Estimated by a model fitted to DFT

With estimated r²SCAN+rVV10, we obtain for the cubic V₃Ge (110)/rhombohedral Bi (01-12) interface an ideal work of separation (W_sep) of 2.74 J m-2.